# Neural-network predictions for materials that may not exist (not first-principles results)

amorphous Se75Ta17La8 oxide; ML-HSE06 (remark: a learned potential made the glass); predicted gap with tail states 4.31 eV